ML estimates for materials that may not exist (not simulated directly)

ML-r2SCAN+rVV10 gives amorphous H64B28P8 oxide (remark: a learned potential made the glass) a per-atom formation energy of -2.05 eV/atom.
ML-r2SCAN+rVV10 with HSE06 band edges gives Sn(100) on CuAlO2(01−12) (delafossite structure) a φ_Bn of 1.56 eV.
ML-r2SCAN meta-GGA gives Ba3(PS4)(PO4) (space group P-1) an electronic dielectric constant of 3.74.
ML-r2SCAN meta-GGA gives the (010) surface of AcTaO4 (space group Pbca) an ionization potential of 6.27 eV.
an ML model of a learned potential predicts that amorphous Sb oxynitride with 34% N has a mass per unit volume of 5.07 g/cc.
ML-r2SCAN meta-GGA predicts that La3CuO2Se3 (space group P2/c) has a hole effective mass m_h* of 0.97 mₑ.
ML-r2SCAN meta-GGA predicts that a neutral titanium vacancy (V(Ti)) in TiFe2Pd5 (space group I4/mmm) (Ti-rich) has a formation energy E_f of 2.79 eV.
ML-r2SCAN meta-GGA predicts that BiAuP2S6 (space group R3) has an ε_elec from r2SCAN of 7.57.
ML-r2SCAN meta-GGA gives Ti3Ge2Zn (space group P4/mmm) a bulk modulus K of 128 GPa.
ML-r2SCAN meta-GGA gives La6Pt8Pb3 (space group P3m1) a bulk modulus K of 89 GPa.
ML-r2SCAN meta-GGA predicts that the (11-23) surface of Fe7Ag (space group R-3m) has a work function φ of 4.05 eV.
an ML model of the study of a defect (r2SCAN, against HSE06's band edges) predicts that the hydrogen interstitial (H(i)) in Cu2Hg2Be3SiTe8 (space group C2) (remark: further charges may be stable) has a formation energy of the defect with the Fermi level at mid-gap, under growth conditions that favour it of 1.65 eV.